Machine-learning estimates, not calculations

When Sr<sub>2</sub>In<sub>2</sub>O<sub>5</sub> (100) covered by MgMoN<sub>2</sub> (10-12) is calculated with estimated r²SCAN+rVV10, the interfacial work of separation is 2.05 J/m^2.